Machine-learning estimates, not calculations

4H-SiC, In-on-C substitution as a nearest neighbour of the V_Si defect | estimated HSE06 | binding energy for In_C(-1) + v_Si(-1) → In_C–v_Si(-2) 3.68 eV
baddeleyite-type HfO2, F on O's site next to interstitial Li | ML-estimated HSE06 | neutral-state association energy 0.73 eV